{"formula": "tetragonal TeO2(110)/tetragonal CuInSe2(110)", "xc": "ML-r2SCAN+rVV10 with HSE06 band edges", "valence offset (film less substrate) [eV]": -1.76}
{"formula": "trigonal CaZn2As2(0001)/cubic La2O3(110)", "xc": "ML-r2SCAN+rVV10 with HSE06 band edges", "valence offset (film less substrate) [eV]": 2.98}
{"formula": "rhombohedral BaTiF6(11-20)/rhombohedral Bi2Te3(0001)", "xc": "ML-r2SCAN+rVV10 with HSE06 band edges", "valence offset (film less substrate) [eV]": -5.33}
{"formula": "cubic CdS(111)A/cubic NaCl(100)", "xc": "ML-r2SCAN+rVV10 with HSE06 band edges", "valence offset (film less substrate) [eV]": 2.28}
{"formula": "P63/mmc GaSe(0001) on P43212 ZnP2(001)", "xc": "ML-r2SCAN+rVV10 with HSE06 band edges", "valence offset (film less substrate) [eV]": -0.40}
{"formula": "tetragonal AgAlSe2(103)/tetragonal SmSF(001)", "xc": "ML-r2SCAN+rVV10 with HSE06 band edges", "remark": "4f levels left out", "valence offset (film less substrate) [eV]": 1.16}
{"formula": "cubic Ge(111)/hexagonal SrIn2P2(0001)", "xc": "ML-r2SCAN+rVV10 with HSE06 band edges", "valence offset (film less substrate) [eV]": 0.14}
{"formula": "rhombohedral NaYS2(10-14)/hexagonal ZnO(11-20)", "xc": "ML-r2SCAN+rVV10 with HSE06 band edges", "valence offset (film less substrate) [eV]": 0.65}
{"formula": "monoclinic ZrO2(110)/rhombohedral Ba2NF(01-12), coincidence cell 3", "xc": "ML-r2SCAN+rVV10 with HSE06 band edges", "valence offset (film less substrate) [eV]": -3.25}
{"formula": "cubic TiNiSn(110)/orthorhombic PtF4(110)", "xc": "ML-r2SCAN+rVV10 with HSE06 band edges", "valence offset (film less substrate) [eV]": 1.45}
{"formula": "P42/mnm MgH2(100) on F-43m BeS(100)", "xc": "ML-r2SCAN+rVV10 with HSE06 band edges", "valence offset (film less substrate) [eV]": -1.01}
{"formula": "rhombohedral Cs2O(0001)/K2RhC2(10-10) (P-3m1)", "xc": "ML-r2SCAN+rVV10 with HSE06 band edges", "valence offset (film less substrate) [eV]": -0.36}